compound; symmetry; method; remark; result
CrMnFe2; I4mm; ML-r²SCAN; -; average linear thermal expansion coefficient at room temperature 12 ppm/°C
Bi(0001) coating on β-silicon nitride-structured Si3N4(0001); -; ML-r2SCAN+rVV10 with HSE06 band edges; -; electron Schottky barrier 3.8 eV
KTaO3/LaScO3 interface (substrate: Ba0.5Pb0.5TiO3(001)); -; an ML model of a dielectric-dependent hybrid + spin-orbit coupling; this method failed a lab check; valence-band offset (KTaO3 minus LaScO3) -0.2 eV
AlLi5S4; P21/m; ML-r²SCAN; -; B_0 37 GPa